Surrogate-model predictions

We ran ML-HSE06 on As occupying one Si site and substitutional Hf on the Si site on neighbouring sites in quartz (SiO2) (space group P3221) and found that its binding energy (positive if they attract) (As_Si(+1) + Hf_Si(0) → As_Si–Hf_Si(+1)) is 0.26 eV. We ran surrogate HSE06 on a complex of tungsten replacing a hafnium atom and an O_i interstitial in HfO2 (space group Pca21) and found that its complex binding energy with E_F at the host's own trapped hole's level is -1.22 eV. We ran estimated HSE06 on a nearest-neighbor pair of substitutional Zn on the Ti sublattice and substitutional Zn on the Ti sublattice in anatase TiO2 and found that its fixed-charge binding energy for Zn_Ti(0) + Zn_Ti(+1) → Zn_Ti–Zn_Ti(+1) is 0.85 eV. We ran surrogate HSE06 on a single F atom replacing As next to substitutional C on the As site in zinc-blende GaAs (remark: shallow levels aren't counted) and found that its location of ε(+1/0) above the valence band edge is 0.96 eV. We ran estimated HSE06 on the nearest-neighbour pair of Sn at a site normally held by Al and Ga occupying one Al site in α-Al2O3 (space group R-3c) and found that its binding energy (positive if they attract) (between neutral defects) is 0.03 eV. We ran estimated HSE06 on the Si_N-Te_N pair in β-Si3N4 (space group P63/m) and found that its pair binding energy (Si_N(-1) + Te_N(+1) → Si_N–Te_N(0)) is 1.06 eV. We ran ML-estimated HSE06 on the first-neighbour pair formed by one Ba atom in place of a host Mo atom and interstitial S in molybdenite (MoS2) (space group P63/mmc) and found that its binding energy for Ba_Mo(0) + S_i(+2) → Ba_Mo–S_i(+2) is 1.64 eV. When Be substituting for C next to a Cr_i interstitial in 4H-SiC (space group P63mc) is calculated with estimated HSE06, the stabilization energy of the pair in Be_C(-2) + Cr_i(+1) → Be_C–Cr_i(-1) is 2.04 eV.